# A fitted model's guesses (not simulated directly)

According to ML-HSE06 + spin-orbit coupling, the interface of SiGe (Ge fraction 0.96875) with AlGaSb (Al fraction 0.1875) (substrate: GaAs(001)) (remark: this method failed a lab check) has a hole barrier from Si0.03125Ge0.96875 into Al0.1875Ga0.8125Sb of -0.45 eV.

At the ML-HSE06 + spin-orbit coupling level, the interface of AlGaN (Al fraction 0.625) with In0.25Al0.375Ga0.375N (substrate: GaN(0001)) (remark: this method failed a lab check) shows a hole barrier from Al0.625Ga0.375N into In0.25Al0.375Ga0.375N of -0.39 eV.

According to ML-HSE06 + spin-orbit coupling, Hg0.4375Mg0.5625S0.5Se0.5/GaAs0.125Sb0.875 on GaSb(001) (remark: this method failed a lab check) has a hole barrier from Hg0.4375Mg0.5625S0.5Se0.5 into GaAs0.125Sb0.875 of -1.53 eV.

According to ML-HSE06 + spin-orbit coupling, the interface of In0.3125Al0.6875As0.3125Sb0.6875 with In0.125Al0.875As0.375Sb0.625 (substrate: AlAs0.25Sb0.75(110)) (remark: this method failed a lab check) has a hole barrier from In0.3125Al0.6875As0.3125Sb0.6875 into In0.125Al0.875As0.375Sb0.625 of 0.21 eV.

According to ML-HSE06 + spin-orbit coupling, the interface of AlInP (Al fraction 0.8125) with AlGaP (Al fraction 0.125) (substrate: In0.1875Al0.8125P(001)) (remark: this method failed a lab check) has a hole barrier from Al0.8125In0.1875P into Al0.125Ga0.875P of -0.47 eV.

At the ML-HSE06 + spin-orbit coupling level, the interface of GeSn (Sn fraction 0.0625) with ZnSSe (Se fraction 0.8125) (substrate: Si(001)) (remark: this method failed a lab check) shows a hole barrier from Ge0.9375Sn0.0625 into ZnS0.1875Se0.8125 of 1.77 eV.

At the ML-HSE06 + spin-orbit coupling level, the interface of AlP with Al0.1875Ga0.8125As0.75P0.25 (substrate: AlP(001)) (remark: this method failed a lab check) shows a hole barrier from AlP into Al0.1875Ga0.8125As0.75P0.25 of -1.06 eV.

At the ML-HSE06 + spin-orbit coupling level, the interface of Ge with AlAsP (P fraction 0.6875) (substrate: GaAs(110)) (remark: this method failed a lab check) shows a hole barrier from Ge into AlAs0.3125P0.6875 of 1.47 eV.

At the ML-HSE06 + spin-orbit coupling level, the interface of AlGaSb (Al fraction 0.6875) with In0.0625Al0.9375P0.125Sb0.875 (substrate: In0.5Al0.5Sb(110)) (remark: this method failed a lab check) shows a hole barrier from Al0.6875Ga0.3125Sb into In0.0625Al0.9375P0.125Sb0.875 of 0.13 eV.

At the ML-HSE06 + spin-orbit coupling level, the interface of CdSe with In0.75Al0.0625Ga0.1875As (substrate: InP(001)) (remark: this method failed a lab check) shows a hole barrier from CdSe into In0.75Al0.0625Ga0.1875As of -0.74 eV.

At the ML-HSE06 + spin-orbit coupling level, Al0.625Ga0.375As0.0625Sb0.9375/In0.875Al0.125P on GaAs(001) (remark: this method failed a lab check) shows a hole barrier from Al0.625Ga0.375As0.0625Sb0.9375 into In0.875Al0.125P of 1.24 eV.

According to ML-HSE06 + spin-orbit coupling, the interface of Si with Sn0.375Zn0.625 (substrate: Si0.25Ge0.75(001)) (remark: this method failed a lab check) has a hole barrier from Si into Sn0.375Zn0.625 of -0.73 eV.

According to ML-HSE06 + spin-orbit coupling, the interface of AlSb with In0.25Al0.625Ga0.125As0.3125Sb0.6875 (substrate: GaSb(001)) (remark: this method failed a lab check) has a hole barrier from AlSb into In0.25Al0.625Ga0.125As0.3125Sb0.6875 of -0.02 eV.

According to ML-HSE06 + spin-orbit coupling, In0.0625Al0.1875Ga0.75As/In0.4375Al0.5625As0.3125P0.1875Sb0.5 on GaAs(001) (remark: this method failed a lab check) has a hole barrier from In0.0625Al0.1875Ga0.75As into In0.4375Al0.5625As0.3125P0.1875Sb0.5 of -0.58 eV.

According to ML-HSE06 + spin-orbit coupling, In0.25Ga0.75As0.4375P0.5625/GaAs0.5Sb0.5 on In0.375Al0.625As(001) (remark: this method failed a lab check) has a hole barrier from In0.25Ga0.75As0.4375P0.5625 into GaAs0.5Sb0.5 of -0.51 eV.

According to ML-HSE06 + spin-orbit coupling, the interface of GaAsP (P fraction 0.1875) with AlGaSb (Al fraction 0.125) (substrate: GaAs(110)) (remark: this method failed a lab check) has a hole barrier from GaAs0.8125P0.1875 into Al0.125Ga0.875Sb of -1.18 eV.

At the ML-HSE06 + spin-orbit coupling level, GaAs0.375P0.625/GaP on GaAs(001) (remark: this method failed a lab check) shows a hole barrier from GaAs0.375P0.625 into GaP of 0.11 eV.

According to ML-HSE06 + spin-orbit coupling, In0.1875Al0.6875Ga0.125As/GaAs0.8125P0.1875 on AlP(001) (remark: this method failed a lab check) has a hole barrier from In0.1875Al0.6875Ga0.125As into GaAs0.8125P0.1875 of -0.22 eV.

According to ML-HSE06 + spin-orbit coupling, the interface of InAsSb (Sb fraction 0.25) with In0.5625Al0.4375As0.5625Sb0.4375 (substrate: GaSb(001)) (remark: this method failed a lab check) has a hole barrier from InAs0.75Sb0.25 into In0.5625Al0.4375As0.5625Sb0.4375 of 0.14 eV.

According to ML-HSE06 + spin-orbit coupling, the interface of Al0.4375Ga0.5625As0.9375Sb0.0625 with Zn0.6875Mg0.3125S0.3125Se0.6875 (substrate: GaAs(001)) (remark: this method failed a lab check) has a hole barrier from Al0.4375Ga0.5625As0.9375Sb0.0625 into Zn0.6875Mg0.3125S0.3125Se0.6875 of 1.30 eV.

According to ML-HSE06 + spin-orbit coupling, GaSb/In0.4375Al0.5625Sb on In0.125Ga0.875Sb(001) (remark: this method failed a lab check) has a hole barrier from GaSb into In0.4375Al0.5625Sb of 0.18 eV.

According to ML-HSE06 + spin-orbit coupling, In0.25Ga0.75As0.4375P0.5625/Al0.125Ga0.875As on GaAs(001) (remark: this method failed a lab check) has a hole barrier from In0.25Ga0.75As0.4375P0.5625 into Al0.125Ga0.875As of -0.15 eV.

At the ML-HSE06 + spin-orbit coupling level, the interface of Zn0.5625Cd0.4375S0.25Te0.75 with GaAsP (P fraction 0.625) (substrate: AlAs(001)) (remark: this method failed a lab check) shows a hole barrier from Zn0.5625Cd0.4375S0.25Te0.75 into GaAs0.375P0.625 of 0.27 eV.

At the ML-HSE06 + spin-orbit coupling level, In0.0625Al0.8125Ga0.125N/Al0.9375Ga0.0625N on AlN(0001) (remark: this method failed a lab check) shows a hole barrier from In0.0625Al0.8125Ga0.125N into Al0.9375Ga0.0625N of 0.24 eV.

According to ML-HSE06 + spin-orbit coupling, the interface of In0.5625Ga0.4375As0.5625Sb0.4375 with InP (substrate: Si0.25Ge0.75(001)) (remark: this method failed a lab check) has a hole barrier from In0.5625Ga0.4375As0.5625Sb0.4375 into InP of 1.08 eV.

At the ML-HSE06 + spin-orbit coupling level, the interface of AlSb with In0.9375Ga0.0625P0.3125Sb0.6875 (substrate: GaSb(001)) (remark: this method failed a lab check) shows a hole barrier from AlSb into In0.9375Ga0.0625P0.3125Sb0.6875 of -0.38 eV.

At the ML-HSE06 + spin-orbit coupling level, In0.5625Ga0.4375P/AlAs0.6875P0.1875Sb0.125 on GaP0.875Sb0.125(110) (remark: this method failed a lab check) shows a hole barrier from In0.5625Ga0.4375P into AlAs0.6875P0.1875Sb0.125 of -0.11 eV.

At the ML-HSE06 + spin-orbit coupling level, the interface of ZnCdSe (Zn fraction 0.375) with AlAsSb (Sb fraction 0.5625) (substrate: Si(001)) (remark: this method failed a lab check) shows a hole barrier from Zn0.375Cd0.625Se into AlAs0.4375Sb0.5625 of -1.12 eV.

At the ML-HSE06 + spin-orbit coupling level, the interface of AlGaN (Al fraction 0.1875) with In0.125Al0.75Ga0.125N (substrate: InN(0001)) (remark: this method failed a lab check) shows a hole barrier from Al0.1875Ga0.8125N into In0.125Al0.75Ga0.125N of 0.23 eV.

According to ML-HSE06 + spin-orbit coupling, In0.3125Ga0.6875P/InAs0.9375Sb0.0625 on Si0.75Ge0.25(001) (remark: this method failed a lab check) has a hole barrier from In0.3125Ga0.6875P into InAs0.9375Sb0.0625 of -0.93 eV.

According to ML-HSE06 + spin-orbit coupling, the interface of SiGe (Ge fraction 0.84375) with SiGe (Ge fraction 0.25) (substrate: Si(001)) (remark: this method failed a lab check) has a hole barrier from Si0.15625Ge0.84375 into Si0.75Ge0.25 of 0.62 eV.

At the ML-HSE06 + spin-orbit coupling level, the interface of InGaSb (In fraction 0.4375) with AlAs (substrate: InP(110)) (remark: this method failed a lab check) shows a hole barrier from In0.4375Ga0.5625Sb into AlAs of 1.51 eV.